Predictions of a model fitted to DFT for materials that may not exist (not simulated directly)

[ML-r2SCAN meta-GGA] MnRh3 (space group P63/mmc), neutral Mn vacancy, Mn-rich: defect formation energy = 2.62 eV
[ML-r2SCAN meta-GGA] rhombohedral SmYFe₆ (space group No. 160), neutral Fe-site vacancy, under iron-rich conditions: defect formation energy = 1.39 eV
[ML-r2SCAN meta-GGA] monoclinic Y₄BiSeS₂ (space group No. 10), neutral Y-site vacancy, under yttrium-rich conditions: defect formation energy = 1.13 eV
[ML-r2SCAN meta-GGA] hexagonal ScMgAg (space group No. 189), neutral Sc-site vacancy, under scandium-rich conditions: defect formation energy = 2.09 eV
[ML-r2SCAN meta-GGA] rhombohedral ScZrN₂ (space group No. 166), neutral N-site vacancy, under nitrogen-rich conditions: defect formation energy = 4.23 eV
[ML-r2SCAN meta-GGA] cubic ZrAu₂Ac (space group No. 225), neutral Ac-site vacancy, under actinium-rich conditions: defect formation energy = 1.78 eV
[ML-r2SCAN meta-GGA] monoclinic Na₁₇Al₅O₁₆ (space group No. 8), neutral O-site vacancy, under oxygen-rich conditions: defect formation energy = 5.72 eV
[ML-r2SCANh] monoclinic ScNbO₄ (space group No. 13), neutral O-site vacancy, under oxygen-rich conditions: defect formation energy = 6.22 eV